Neural-network predictions for materials that may not exist:

Ac₂Ge₂O₇ (space group P2₁2₁2₁, No. 19); ML-HSE06; optical dielectric constant 3.24
Ga₃AgAs₂Te₂ (space group P-4m2, No. 115); ML-r²SCAN; isotropic average of the lattice thermal conductivity tensor at 300 K without isotopic disorder (phonon Boltzmann equation, r2SCAN meta-GGA) 2.80 W/mK
Hf₃Si₂ (space group P4/mbm, No. 127); ML-r²SCAN; direction-averaged coefficient of linear thermal expansion (CLTE) at 300 K 7.0 ×10⁻⁶ K⁻¹
Cd₂OSe (space group I-42d, No. 122), (102) facet; ML-r²SCAN; ionization potential (IP) 5.89 eV
amorphous Y59Pb41 oxide; ML-r²SCAN+rVV10 (remark: a learned potential made the glass); elastic modulus (E) 59 GPa
Cs₂PtC₄N₄ (space group I4/mcm, No. 140), (001) facet; ML-RPBE; Ead of N using RPBE 2.74 eV
Ca7CuSn8O24 (space group P4mm); ML-r²SCANh; formation enthalpy -2.32 eV atom⁻¹
K7TaAs4 (space group Pmn21), (100) surface; ML-r²SCAN+rVV10; surface energy σ 0.34 J/m^2
CaBaSiO₄ (space group P2₁2₁2₁, No. 19); ML-r²SCAN; εs 13.4
ZnSr₂Sb₂ (space group Cmc2₁, No. 36), vacancy on the Zn sublattice; ML-DD-RSH-CAM (remark: further charges may be stable); ε(0/+) − Ev 0.01 eV
BP (space group F-43m, No. 216), native B interstitial; ML-r²SCAN with HSE06 band edges (remark: further charges may be stable); ε(0/+) − Ev 1.04 eV
RuCoFe₆ (space group R-3m, No. 166); ML-r²SCAN; ħω_p 4.76 eV
RuRh₈Ga₇F₄₈ (space group R-3, No. 148); ML-r²SCAN and HSE06; optical dielectric constant 2.72
AuSbAs2 (space group R3m), (11-20) surface; ML-RPBE; Ead of H using RPBE 0.11 eV
Bi (01-12) contact to single-layer ZrS₃; ML-r²SCAN+rVV10 with HSE06 band edges (remark: this method failed a lab check); n-type barrier height 0.11 eV
Cr₃FeCl₁₂ (space group C2/m, No. 12); ML-r²SCAN+U+rVV10; estimated energy band gap 1.38 eV
NbLiO₃ (space group R-3, No. 148), Ti incorporated on the Nb sublattice; ML-r²SCAN with HSE06 band edges (remark: further charges may be stable); ε(0/+) − Ev 1.19 eV
Ta₃Sb/GaN (000-1) Schottky contact; ML-r²SCAN; interfacial energy per unit area (γ_int) 0.49 J/m^2
In₃Se₄ (space group C2/m, No. 12), (100) facet; ML-r²SCAN; surface energy σ 0.18 J/m^2
Pnma SrHfO₃ (001)/Fm-3m NaF (100) interface; ML-r²SCAN+rVV10 with HSE06 band edges; valence band offset of SrHfO₃ with respect to NaF 3.12 eV
PdTe₂ contact to single-layer SnS₂; ML-r²SCAN+rVV10; unrelaxed work of separation W_sep 0.24 J/m^2
a-GaSiTe (atomic ratio Ga:Si:Te = 25:33:42); ML-r²SCAN with HSE06's shift (remark: a learned potential made the glass; this method failed a lab check); estimated optical band gap (Tauc) 0.94 eV
Pnma Co2Si(001) on R-3m Sb(0001); ML-r²SCAN+rVV10 (remark: this method failed a lab check); W_sep 1.78 J/m^2
RhPd12Cu3 (space group P4/mmm); ML-r²SCAN; formation enthalpy -0.02 eV atom⁻¹
I-42d SiO₂ (110)/P2₁/m HfS₃ (001) interface; ML-r²SCAN+rVV10 with HSE06 band edges; valence band offset of SiO₂ with respect to HfS₃ -2.51 eV
Hf₂PdO₆ (space group P4₂/mnm, No. 136), (100) facet, from the bulk band edges; ML-HSE06; ionization potential (IP) 8.56 eV
Fm-3m LiH(100) on Fd-3m MgSc2S4(100), fit 2; ML-r²SCAN+rVV10 (remark: this method failed a lab check); W_sep 0.39 J/m^2
HgAg₁₂S₆ (space group R-3, No. 148), (11-20) facet; ML-r²SCAN+rVV10; ionization potential (IP) 5.39 eV
Fddd TiSi₂ (010)/R-3m MgCN₂ (11-20) Schottky contact; ML-r²SCAN+rVV10 with HSE06 band edges (remark: this method failed a lab check); n-type barrier height 2.08 eV
SnZr₅O₁₂ (space group Pca2₁, No. 29), (120) facet; ML-r²SCAN; ionization potential (IP) 6.75 eV
R-3m PtCoO₂ (01-12) on Fm-3m PbSe (110); ML-r²SCAN+rVV10 (remark: this method failed a lab check); W_sep 0.93 J/m^2
Ba₀.₅Sr₀.₅HfO₃/PbTiO₃ heterojunction (substrate: LaAlO₃(001)); an ML model of a dielectric-dependent hybrid + SOC (remark: this method failed a lab check); valence band offset of Ba₀.₅Sr₀.₅HfO₃ with respect to PbTiO₃ -1.51 eV